* amorphous Lu0.8Sm0.2O1.5/4H-SiC insulator-semiconductor interface: ML-r²SCAN with hybrid band edges (remark: a learned potential made the glass; this method failed a lab check; 4f levels left out) conduction band offset of Lu0.8Sm0.2O1.5 with respect to 4H-SiC -0.10 eV
* F-43m AlP(111)B on F-43m MgSe(111)B, fit 3: ML-r²SCAN+rVV10 (remark: this method failed a lab check) ideal work of separation 2.15 J/m²
* CuScSnSe3 (copper scandium tin selenide) (P21/m, No. 11): ML-r2SCAN meta-GGA electron effective mass m* 0.65 m₀
* hexagonal Cr2AlC(0001) on chalcopyrite ZnSnSb2(110): ML-r²SCAN+rVV10 with HSE06 band edges (remark: this method failed a lab check) electron Schottky barrier 0.17 eV
* NaCl-type NdTe(100)/hexagonal AlN(11-20): ML-r²SCAN+rVV10 (remark: this method failed a lab check) ideal work of separation 0.93 J/m²
* Sc-Rh-Au compound Sc6RhAu5 (Cmmm, No. 65): ML-r2SCAN meta-GGA plasma energy ħω_p 4.92 eV
* RuRhAl2 (P4/mmm): ML-r2SCAN meta-GGA incompressibility 218 GPa
* Ga2ZnSiO6 (R-3m, No. 166): ML-r2SCAN meta-GGA incompressibility 203 GPa
* Bi (R-3m, No. 166), V as a dilute alloying solute: ML-r²SCAN+rVV10 ΔH_sol (elemental solute reference) 1.65 eV
* MoCrCaSrO8 (P3, No. 143): ML-HSE06 hybrid DFT total (electronic + ionic) dielectric constant 10.0
* Al2MgGeN4 (Pmn21, No. 31), temperature: 300: ML-r²SCAN+rVV10 average lattice thermal conductivity κL at 300 K without isotope scattering (Boltzmann transport equation, r2SCAN) 102 W/(m K)
* Ta-Mo compound Ta3Mo (Immm, No. 71), (1 0 1) surface: ML-r2SCAN meta-GGA work function φ 3.93 eV
* AlSb(001) covered by PdCu3: ML-r2SCAN meta-GGA interface energy E_int 0.23 J/m²
* GeSbTe3 (R-3, No. 148), (0001) surface, from the bulk band edges: ML-HSE06 hybrid DFT ionization potential 4.80 eV
* Y-Ir compound YIr7 (Fm-3m, No. 225), (2 1 0) surface: ML-RPBE ΔE_H (RPBE) -0.63 eV
* Zr3Ta on amorphous SiO2: ML-r2SCAN meta-GGA (remark: a learned potential made the glass) unrelaxed interfacial separation energy per unit area 3.16 J/m²